Estimated by a model fitted to DFT

{"compound": "monoclinic HfO2", "space_group": "P21/c", "system": "extra, interstitial C atom beside Ta at a Hf site", "method": "ML-estimated HSE06", "binding energy at E_F = the host's own trapped hole's level [eV]": -0.8}
{"compound": "wurtzite GaN", "space_group": "P63mc", "system": "manganese on the gallium site next to a C_i interstitial", "method": "ML-HSE06", "charge-conserving binding energy for Mn_Ga(0) + C_i(+1) → Mn_Ga–C_i(+1) [eV]": 1.33}
{"compound": "monoclinic ZrO2", "system": "interstitial Co next to interstitial F", "method": "surrogate HSE06", "binding energy (positive if they attract) (Co_i(+2) + F_i(-1) → Co_i–F_i(+1)) [eV]": 0.7}
{"compound": "hafnon, HfSiO4", "system": "one P atom in place of a host Hf atom as a nearest neighbour of one In atom in place of a host Si atom", "method": "ML-HSE06", "binding energy associated with In_Si(0) + P_Hf(+1) → In_Si–P_Hf(+1) [eV]": 1.03}
{"compound": "zinc-blende AlAs", "system": "nearest-neighbour configuration of one W atom in place of a host Al atom and a single Si atom replacing Al", "method": "ML-HSE06", "complex binding energy with E_F at the valence band's top [eV]": -0.92}
{"compound": "InGaZnO4", "space_group": "P2/m", "system": "nearest-neighbor pair of tin at a gallium site and cadmium on the gallium site, an ordered alloy", "method": "surrogate HSE06", "complex binding energy with E_F at mid-gap [eV]": 0.43}
{"compound": "4H-SiC", "system": "complex of an extra H atom between lattice sites and Y at a site normally held by Si at nearest-neighbour separation", "method": "surrogate HSE06", "energy lowering upon pairing, Y_Si(0) + H_i(+1) → Y_Si–H_i(+1) [eV]": 1.29}
{"compound": "α-quartz SiO2", "space_group": "P3221", "system": "Ge_Si-Fe_i pair", "method": "surrogate HSE06", "fixed-charge binding energy for Ge_Si(0) + Fe_i(0) → Ge_Si–Fe_i(0) [eV]": 0.49}
{"compound": "cubic InP", "space_group": "F-43m", "system": "Be on In's site next to Sc on In's site", "method": "surrogate HSE06", "charge-conserving binding energy for Be_In(-1) + Sc_In(0) → Be_In–Sc_In(-1) [eV]": -0.01}
{"compound": "wurtzite ZnO", "system": "F_i-F_i complex", "method": "ML-estimated HSE06", "energy gain upon F_i(0) + F_i(0) → F_i–F_i(0) [eV]": 1.67}
{"compound": "β-Ga2O3", "space_group": "C2/m", "system": "complex of a Si_Ga substitution and a Mn_i interstitial", "method": "surrogate HSE06", "pair binding energy (Si_Ga(+1) + Mn_i(+1) → Si_Ga–Mn_i(+2)) [eV]": -0.38}
{"compound": "orthorhombic Si2N2O", "system": "1NN complex of F substituting for O with a single Cl atom replacing O", "method": "ML-estimated HSE06", "defect-pair binding energy for Cl_O(+1) + F_O(-1) → Cl_O–F_O(0) [eV]": 1.07}
{"compound": "cubic GaAs", "system": "La_Ga-Ni_i pair", "method": "estimated HSE06", "defect-pair binding energy for La_Ga(0) + Ni_i(0) → La_Ga–Ni_i(0) [eV]": 0.19}
{"compound": "bixbyite In2O3", "system": "nearest-neighbour configuration of one Y atom in place of a host In atom and the Mo-on-In substitution", "method": "ML-predicted HSE06", "association energy for Mo_In(+3) + Y_In(0) → Mo_In–Y_In(+3) [eV]": 0.11}
{"compound": "cubic Y2O3", "space_group": "Ia-3", "system": "Na_Y substitution paired with phosphorus in place of one yttrium atom", "method": "ML-predicted HSE06", "binding energy (positive if they attract) (Na_Y(-2) + P_Y(0) → Na_Y–P_Y(-2)) [eV]": 0.35}
{"compound": "diamond-cubic germanium", "space_group": "Fd-3m", "system": "vanadium interstitial defect paired with substitutional As", "method": "ML-HSE", "binding energy (positive if they attract) (between neutral defects) [eV]": 0.44}
{"compound": "bulk hexagonal BN", "system": "nearest-neighbour configuration of one Cl atom in place of a host N atom and Lu occupying one B site", "method": "ML-estimated HSE06", "binding energy (positive if they attract) (Cl_N(+2) + Lu_B(0) → Cl_N–Lu_B(+2)) [eV]": 1.34}
{"compound": "θ-Al2O3", "system": "complex of substitutional boron on the aluminum sublattice and a F_i interstitial", "method": "ML-HSE06", "energy gain upon B_Al(+1) + F_i(0) → B_Al–F_i(+1) [eV]": 1.06}
{"compound": "rutile SnO2", "space_group": "P42/mnm", "system": "nearest-neighbour pair of the Na_i defect and F occupying one O site", "method": "estimated HSE06", "energy released by the reaction F_O(+1) + Na_i(+1) → F_O–Na_i(+2) [eV]": -0.32}
{"compound": "rutile GeO2", "system": "hafnium on the germanium site next to a tellurium atom occupying an oxygen site", "method": "ML-estimated HSE06", "pair binding energy at total charge 0 [eV]": -0.03}
{"compound": "hexagonal La2O3", "space_group": "P-3m1", "system": "P on O's site next to Zr on La's site", "method": "surrogate HSE06", "binding energy of the pair in charge state +4 [eV]": 0.71}
{"compound": "anatase TiO2", "system": "Cu_Ti substitution paired with a N_i interstitial", "method": "ML-predicted HSE06", "binding energy (positive if they attract) (between neutral defects) [eV]": 3.35}
{"compound": "SiGe, ordered as zinc blende (the real alloy is random)", "system": "interstitial Cu next to interstitial O", "method": "ML-estimated HSE06", "binding energy of the +1 complex [eV]": 0.33}
{"compound": "wurtzite AlN", "system": "1NN complex of Sr on the Al sublattice with a single Ga atom replacing Al", "method": "ML-HSE06", "binding energy (positive if they attract) (Ga_Al(0) + Sr_Al(0) → Ga_Al–Sr_Al(0)) [eV]": 0.07}